Output of a DFT surrogate for materials that may not exist:

Task: estimate the ML-r2SCAN+U result for CsMnPuBr$_{6}$ in P312.
Answer: volume 40.9 Å³ per atom